Surrogate-model predictions for real and hypothetical materials (not calculations):

CdGa₂Se₄ (C222₁, #20) by ML-r2SCAN+rVV10 -> hole mass 0.81 m_e
MgScF3 (C2/m) by ML-r2SCAN+rVV10 -> hole mass 3.9 m_e
PaHI₆ (C2/m, #12) by ML-r2SCAN+rVV10 -> hole mass 1.38 m_e
Ag₂ZnF₆ (P2, #3) by ML-DFT (r2SCAN) -> hole mass 9.1 m_e
CuBe₂CoO₄ (R3̄m, #166) by ML-r2SCAN+U -> hole mass 3.4 m_e
InSbSeS2 (R3m) by ML-r2SCAN+rVV10 -> hole mass 0.69 m_e
Gd₂Te₂O₉ (P1̄, #2) by ML-DFT (r2SCAN) -> hole mass 6.9 m_e
Ca2TaVO6 (P21/c) by ML-r2SCAN+U -> hole mass 9.2 m_e
BeAl₂Se₄ (Pmn2₁, #31) by ML-r2SCAN+rVV10 -> hole mass 1.00 m_e
Al₂Zn₅Cd₂₁Ag₆S₃₂ (Fdd2, #43) by ML-r2SCAN+rVV10 -> hole mass 1.42 m_e
GeAs₂O₄ (P2₁/c, #14) by ML-r2SCAN+U+rVV10 -> hole mass 1.92 m_e
Cs4NaLi3Zn4O8 (C2/c) by ML-DFT (r2SCAN) -> hole mass 7.1 m_e
BaZnTeO₅ (Immm, #71) by ML-DFT (r2SCAN) -> hole mass 1.70 m_e
Y3Zr2Cr4Ga3O18 (P-1) by ML-DFT (r2SCAN) -> hole mass 10.6 m_e
Sn(OH)Br (Pbam, #55) by ML-r2SCAN+rVV10 -> hole mass 1.09 m_e
CaYAgTe₃ (Cmcm, #63) by ML-HSE06 with spin-orbit coupling where it matters, averaged at 300 K -> mean hole mass in HSE06 0.42 mₑ
C₁₀H₁₄MnN₈O₂ (P1̄, #2) by ML-r2SCAN+rVV10 -> hole mass 16.5 m_e
Cs4HfTe4 (I-42m) by ML-r2SCAN+rVV10 -> hole mass 2.61 m_e
Na₅PaSe₅ (C2/m, #12) by ML-r2SCAN+rVV10 -> hole mass 2.48 m_e
Ga4Si2Se5S5 (Cmc21) by ML-r2SCAN+rVV10 -> hole mass 1.87 m_e
LaMgVO₅ (P2₁/c, #14) by ML-DFT (r2SCAN) -> hole mass 4.6 m_e
MnNpCaBr6 (P312) by ML-r2SCAN+rVV10 -> hole mass 13.3 m_e
Cs₂MgSiO₄ (P2₁/c, #14) by ML-DFT (r2SCAN) -> hole mass 10.0 m_e
K₂Li₅Ac₂As₄P₃ (P3̄m1, #164) by ML-r2SCAN+rVV10 -> hole mass 0.70 m_e